Machine-learning estimates, not calculations

{"compound": "HfO2", "space_group": "Pca21", "system": "nearest-neighbor pair of interstitial Mn and a K interstitial", "method": "surrogate HSE06", "remark": "shallow levels aren't counted", "transition level for +1/0 relative to the VBM [eV]": 4.3}